Crystal; Theory; Remark; Work of separation [J/m²]
N-terminated ε-Fe2N-structured Ta₂N (0001)/Pt (111) interface; ML-r²SCAN+rVV10; this method failed a lab check; 2.25